# A fitted model's guesses for known or invented materials (not calculations)

SnW8 in I4/mmm, No. 139 | ML-DFT (r2SCAN) | formation enthalpy: 0.2 eV atom⁻¹
AgIrC in Fdd2, No. 43 | ML-DFT (r2SCAN) | formation enthalpy: 0.2 eV atom⁻¹
RaSeO3 in P2_1/m, No. 11 | ML-DFT (r2SCAN) | formation enthalpy: -2.0 eV atom⁻¹
H26C19IN13O5 in P4/nmm, No. 129 | ML-r²SCAN+rVV10 | formation enthalpy: -0.2 eV atom⁻¹
Ni20Cu2Co5Fe3 in P2_1/m, No. 11 | ML-DFT (r2SCAN) | formation enthalpy: 0.0 eV atom⁻¹
PdGeAs2 in P-3m1 | ML-r²SCAN+rVV10 | formation enthalpy: -0.1 eV atom⁻¹
Li8Hg in I4/mmm | ML-DFT (r2SCAN) | formation enthalpy: -0.1 eV atom⁻¹
K2CdSiSe4 in I-42m | ML-r²SCAN+rVV10 | formation enthalpy: -1.0 eV atom⁻¹
LaIn8Ga2Cu in P4/mmm | ML-DFT (r2SCAN) | formation enthalpy: -0.2 eV atom⁻¹
CoLa2B10 in Pbam, No. 55 | ML-DFT (r2SCAN) | formation enthalpy: -0.6 eV atom⁻¹
Ca3Sc3Cu2Si8Rh2 in P3m1, No. 156 | ML-DFT (r2SCAN) | formation enthalpy: -0.7 eV atom⁻¹
NiTlO2 in R3, No. 146 | ML-r²SCAN+U | formation enthalpy: -0.9 eV atom⁻¹